Estimates, from a fitted model

For each compound: ML-estimated band gap energy [electron volts]; ML-estimated thermal conductivity κ [W/(m K)]; ML-estimated melting point [K]; ML-estimated energy of formation [eV atom⁻¹]
K3Ga3Ge7O20: 4.95, 3.53, 1500, -2.09
Ba8GeS6Se3: 2.71, 1.01, 1700, -2.16
BaCu2Sn0.05Ge0.95S2Se2: 2.17, 0.77, 1200, -0.90
Mn0.8Pd0.2O: 2.02, 5.0, 1800, -1.77
In0.2Al0.8Sb (F-43m): 1.51, 10.7, 1100, -0.23
CoN6Sn4: 1.35, 11.3, 1600, -0.03
Li2HfSO6: 6.14, 2.84, 1500, -2.58
Cd3Hg2O4Se: 1.51, 1.58, 1200, -0.90
La0.7Nd0.3LuO3: 5.44, 1.89, 2400, -3.83
Ba2Zn0.3Mn0.7O2Cl2: 3.76, 1.17, 1300, -2.75
BrC4H8O5: 5.65, 1.47, 340, -0.61
Y3B(SO)3: 2.69, 2.80, 1800, -2.88
I3N5S5Yb4Zr4: 1.87, 2.88, 1700, -1.87
BaCu3Hg3O12Ta2: 2.06, 1.70, 1400, -1.75
AsClFP: 2.83, 1.71, 380, -1.03
Ga1.92Ge0.08O3: 5.02, 8.1, 1900, -2.24
K3P0.04Ta2As0.96S11: 2.21, 0.95, 960, -0.92
Cu1.95Zn1.1Sn0.96Se3.9Te0.1: 1.03, 3.06, 1100, -0.49
Al1.94Ga0.06S3: 3.84, 2.52, 1300, -1.33
ClNd3S8Si2: 3.01, 0.96, 1500, -1.77
CuInS0.57Se1.43: 1.10, 3.25, 1200, -0.54
NaPd0.3Au0.7Sb2: 0.57, 6.8, 790, -0.30
Mg3MoO10W2: 1.58, 3.93, 1700, -2.52
BaO4SnSr: 4.27, 2.36, 2100, -2.76
Cu4Sn0.94Si0.06S4: 1.19, 0.90, 1100, -0.40
Ag2GeSe4Sr: 1.38, 0.51, 1100, -0.77
CsS3SmZn: 3.23, 1.06, 1500, -1.78
As2Co0.03Rh0.97: 0.99, 13.0, 1500, -0.49
As2Ca2Sr: 1.88, 3.42, 1700, -1.33
Cs3CuI5: 2.80, 0.448, 720, -1.35
K1.2Cu0.8WSe4: 1.48, 1.03, 920, -0.68
Ga3Li15Nb2O17: 4.53, 2.26, 1500, -2.39